compound & space group & case & functional & remark & result \\
\hline
BaSrPrNbO$_6$ & P$\bar{1}$ & - & ML-DFT (r2SCAN) & - & K$_0$ 134 GPa \\
HgBeSe$_2$ & I$\bar{4}$2d & point defect Br$_{\mathrm{Se}}$, at the chemical potential limit most favorable to the defect & ML-r2SCAN with HSE06 band edges & further charges may be stable & formation energy ΔE$_f$ with the Fermi level at the center of the bandgap 0.4 eV \\